Machine-learning estimates, not calculations

Formula & Space group & Case & Method & Result \\
\hline
ZnTe & F-43m & Cl on Te's site next to interstitial H & ML-HSE06 hybrid DFT & binding energy for Fermi level at the valence band maximum (positive if bound) 0.21 eV \\
wurtzite BeO & P63mc & C on O's site next to interstitial F & ML-estimated HSE06 hybrid DFT & binding energy for neutral defects (positive if bound) 3.77 eV \\
orthorhombic Si2N2O & Cmc21, orthorhombic & interstitial fluorine diffusion, q = +1 & ML-r2SCAN meta-GGA & migration barrier 1.42 eV \\
θ-Al2O3 & C2/m, monoclinic & interstitial tantalum diffusion, q = +5 & ML-HSE06 hybrid DFT & migration barrier 2.36 eV \\